{"formula": "La₂Mo₃O₁₂", "sg": "No. 60", "case": "La antisite on the Mo site (La_Mo), optimal growth conditions for forming the defect", "xc": "ML-r2SCAN with HSE06 band edges", "remark": "further charges may be stable", "formation energy ΔEf with the Fermi level at the center of the bandgap [eV]": 5.5}
{"formula": "tantalum in palladium at 800 K", "xc": "ML-r²SCAN", "free energy of grain boundary segregation [eV]": 0.0}
{"formula": "hafnium oxide (001) (baddeleyite type)/zinc(0001) interface", "xc": "ML-r2SCAN+rVV10 with HSE06 band edges", "electron barrier height [eV]": 1.3}
{"formula": "Mg₃Cu₄P₄", "sg": "No. 125", "xc": "ML-r²SCAN", "bulk modulus B0 [GPa]": 95}
{"formula": "MgCu₂ in contact with silicon(001), with interfacial O", "xc": "ML-r2SCAN with HSE06 band edges", "remark": "this method failed a lab check", "electron barrier height [eV]": 0.4}
{"formula": "Ba2Al3Ge", "sg": "P-6m2", "xc": "ML-r2SCAN+rVV10", "E_f [eV atom⁻¹]": -0.4}
{"formula": "Ti-ended 312 MAX-type titanium aluminum carbide 312 (0001)/ruthenium(0001) interface", "xc": "ML-r2SCAN+rVV10", "remark": "this method failed a lab check", "work of separation [J m-2]": 5.6}
{"formula": "hafnium monosilicide in contact with aluminum nitride (0001̄)", "xc": "ML-r²SCAN", "interfacial energy σ [J m-2]": 2.3}
{"formula": "K2BeF4", "sg": "Pnma", "xc": "ML-r²SCAN", "electron band mass [m0]": 0.6}
{"formula": "monolayer germanium selenide on a vanadium(110) electrode", "xc": "ML-r2SCAN+rVV10 with HSE06 band edges", "remark": "this method failed a lab check", "electron barrier height [eV]": 1.0}
{"formula": "Cr₃Ge in contact with aluminum arsenide (110)", "xc": "ML-r²SCAN", "interfacial energy σ [J m-2]": 1.9}
{"formula": "CrNbO₅", "sg": "No. 85", "xc": "ML-r2SCAN+U", "predicted VBM–CBM gap [eV]": 0.9}